At the ML-r²SCAN+rVV10 level, InN(10-10) (P6_3mc) deposited on AuI(001) (P4_2/ncm) (remark: this method failed a lab check) shows a W_sep of 0.36 J/m².

At the ML-r²SCAN level, rhombohedral Li8MgNi (space group R-3m) shows a plasma frequency of 5.29 eV.

At the ML-r²SCAN+rVV10 level, CuAu(101) on TiB(101) (FeB structure) (remark: this method failed a lab check) shows a W_sep of 3.11 J/m².

At the ML-HSE06 level, a monoclinic C4H7N9(100) slab (space group P2_1/c) (from the bulk band edges) shows a valence band maximum below the vacuum level of 6.76 eV.

At the ML-r²SCAN level, tetragonal Mg3Ti2Al2In3Ag18 (space group P4bm) shows a plasma frequency of 3.92 eV.

At the ML-r²SCAN+rVV10 level, amorphous Ta66La34 oxide (remark: a learned potential made the glass) shows a density (d) of 7.38 g cm⁻³.

At the ML-r²SCAN and r²SCAN+rVV10 level, CsTmAlCdIn7Se23 (space group Cmcm) shows an optical dielectric constant of 6.79.

At the ML-r²SCAN level, amorphous Al63Sr14Ta12Sn11 oxide (remark: a learned potential made the glass) shows a DC dielectric constant of 11.0.

At the ML model of a learned potential level, amorphous Si53Ta41Al6 oxynitride with 34% N shows a mass per unit volume of 4.90 g cm⁻³.

At the ML-DD-r²SCANH level, monoclinic LiUBr6 (space group C2) shows an estimated energy gap of 3.67 eV.

At the ML-HSE06 level, triclinic VCu3Si8P12 (space group P1) shows an estimated energy gap of 0.77 eV.

According to ML-r²SCAN, Nb2Ru5InB2 (space group P4/mbm) has a plasma frequency of 3.01 eV.

According to ML-r²SCAN+rVV10, CuBSe2(101) (I-42d) deposited on Sr2GeSe4(100) (Ama2) (remark: this method failed a lab check) has a W_sep of 0.72 J/m².

At the ML-r²SCAN level, monoclinic CaLaAl2InO7 (space group P2_1) shows an estimated energy gap of 4.12 eV.

At the ML-HSE06 level, silicon on the germanium site in monoclinic MgGeO3 (space group C2/c) (remark: further charges may be stable) shows an E(-/0) - E_VBM of 4.75 eV.

According to an ML model of the study of adsorption in HSE06 (starting from r²SCAN's structures), an orthorhombic MnCo2(001) slab (space group Cmcm) has a HSE06-calculated oxygen adsorption energy ΔE_O of -0.66 eV.

At the ML-PBEsol level, cubic NaB12 (space group Fm-3m) shows a ΔHf of 0.07 eV atom⁻¹.

According to ML-r²SCAN, the (11-21) surface of Na3LiZr12O4 (space group P3) has an electron work function of 3.15 eV.

According to ML-r²SCAN with HSE06 band edges, nitrogen on the selenium site in monoclinic Cu2CdSiSeS3 (space group Cm) (Δμ at the growth limit of lowest defect ΔHf) (remark: further charges may be stable) has a formation energy with the Fermi level at midgap of 2.55 eV.

At the ML-HSE06 level, lithium on the calcium site in tetragonal Ca2Mg2GeSi (space group P4mm) (remark: further charges may be stable) shows an E(-/0) - E_VBM of 0.00 eV.

According to ML-r²SCAN, a tetragonal MnCo2Al3(103) slab (space group P4/mmm) has an electron work function of 4.72 eV.

According to ML-r²SCAN with HSE06's shift, amorphous Zr0.61Ca0.39O1.61 (remark: a learned potential made the glass; this method failed a lab check) has an estimated Tauc optical gap of 5.28 eV.

At the ML-r²SCAN+rVV10 with HSE06 band edges level, an YP(100) (Fm-3m)/RuIn3(001) (P4_2/mnm) stack (remark: this method failed a lab check) shows a barrier height ΦBn of 0.39 eV.

According to ML-r²SCAN, La6Y2Al (space group C2/m) has a bulk modulus B0 of 29.9 GPa.